Properties predicted by machine learning

Compound	Theory	Remark	ΔEf [eV/atom]
a-Si₀.₅₂B₀.₃Ba₀.₁₈O₁.₆₇	ML-r²SCAN+rVV10	a learned potential made the glass	-2.93